Machine-learning estimates, not calculations

[estimated r2SCAN+rVV10] Pnma dinickel germanide (001) on P63mc gallium nitride (11-20) (remark: this method failed a lab check: work of separation): ideal work of separation = 2.14 J/m2
[estimated r2SCAN+rVV10] Pnma trinickel boride (001) on Pm-3n V3Sn(100): ideal work of separation = 4.68 J/m2
[estimated r2SCAN+rVV10] Pm-3m Ti3AlN(111) on P-6m2 niobium nitride (10-11): ideal work of separation = 3.89 J/m2
[estimated r2SCAN+rVV10] P63/mmc rhenium(10-10) on Pbcn dimolybdenum carbide (010): ideal work of separation = 5.22 J/m2
[estimated r2SCAN+rVV10] Im-3m sodium(100) on P-3m1 CaMg2As2(10-11) (remark: this method failed a lab check: work of separation): ideal work of separation = 0.51 J/m2
[estimated r2SCAN+rVV10] strontium(111) on top of palladium silicide (0001) (remark: this method has passed no lab check, and failed one on pairs that react): ideal work of separation = 2.06 J/m2
[estimated r2SCAN+rVV10] P-421m AgYTe2(101) on Pnma beryllium aluminate (100): ideal work of separation = 1.06 J/m2
[estimated r2SCAN+rVV10] P4/mbm Hf3Si2(111) on Pm-3m NbIr3(100): ideal work of separation = 5.28 J/m2
[estimated r2SCAN+rVV10] Fd-3m YNi2(100) on P63/mmc niobium diselenide (0001): ideal work of separation = 2.15 J/m2
[estimated r2SCAN+rVV10] P63/mmc beryllium(10-11) on Pm-3m cesium chloride (110) (remark: this method failed a lab check: work of separation): ideal work of separation = 0.35 J/m2
[estimated r2SCAN+rVV10] Fd-3m LiGa(111) on Pm-3m FeRh(111): ideal work of separation = 2.62 J/m2
[estimated r2SCAN+rVV10] Fm-3m copper(111) on Fm-3m scandium monosulfide (100): ideal work of separation = 1.62 J/m2
[estimated r2SCAN+rVV10] R-3c lanthanum aluminate (10-14) on R-3m RbSmO2(10-14): ideal work of separation = 0.98 J/m2
[estimated r2SCAN+rVV10] Fm-3m lead telluride (100) on F-43m HfPdSn(100): ideal work of separation = 1.66 J/m2
[estimated r2SCAN+rVV10] Fd-3m LuIr2(111) on Pm-3m strontium manganite (111) (remark: this method failed a lab check: work of separation): ideal work of separation = 3.98 J/m2
[estimated r2SCAN+rVV10] Cmcm YGe(001) on I41/amd tin(100): ideal work of separation = 1.4 J/m2